Machine-learning estimates, not calculations

According to ML-estimated r2SCAN+rVV10, C2/m Pt3Si(11-1) on Fddd TiSi2(001) has a work of separation of 3.84 J m⁻².

According to ML-estimated r2SCAN+rVV10, Imma Ca₃GeO (110) covered by I4₁md NbP (101) (remark: this method failed a lab check: work of separation) has a work of separation of 2.2 J m⁻².

At the ML-estimated r2SCAN+rVV10 level, R3̄m RbLuO₂ (0001) covered by Pm3̄m BaMoO₃ (100) (remark: this method failed a lab check: work of separation) shows a work of separation of 0.42 J m⁻².

According to ML-estimated r2SCAN+rVV10, F4̄3m ZnTe (111)B covered by R3̄m RbLaSe₂ (0001) has a work of separation of 0.47 J m⁻².